crystal  space group  theory  remark  highest phonon wavenumber at q = 0 (without LO–TO splitting) [cm^-1]
silver iodide Ag2I3  C2/m, monoclinic  ML-r2SCAN+D4  without LO-TO splitting  144
potassium calcium cerium telluride K2CaCeTe4  P2/m, monoclinic  ML-r2SCAN+rVV10  without LO-TO splitting  190
SrCrSeO6  C2, monoclinic  ML-r²SCAN  without LO-TO splitting  733
lead indium selenide PbInSe2  P4/mmm, tetragonal  ML-r²SCAN  without LO-TO splitting  121